Machine-learning estimates, not calculations

Formula  Method  Remark  Work of separation [J/m²]
hexagonal CrSb(10-10) on top of tetragonal WO3(001)  ML-predicted r2SCAN+rVV10  this method failed a lab check: work of separation  1.14
tetragonal ZnSb2O6(100) on top of cubic SrS(100)  ML-predicted r2SCAN+rVV10  -  0.77
orthorhombic CaAg(111) on top of cubic SrMg(100)  ML-predicted r2SCAN+rVV10  -  1.27
Fm-3m Co2FeSi(110) on P-4m2 AlInAs2(001) [zincblende (100)]  ML-predicted r2SCAN+rVV10  this method failed a lab check: work of separation  1.71
R-3m NaYS2(0001) on I222 Ag2BaSnS4(010)  ML-predicted r2SCAN+rVV10  -  0.3
cubic NdS(100) on top of tetragonal ZnSb2O6(100)  ML-predicted r2SCAN+rVV10  this method failed a lab check: work of separation  2.55
cubic TbHg(110) on top of cubic ZnTe(110)  ML-predicted r2SCAN+rVV10  this method failed a lab check: work of separation  1.29
hexagonal NbB2(0001) on top of cubic YbHg(111)  ML-predicted r2SCAN+rVV10  -  2.83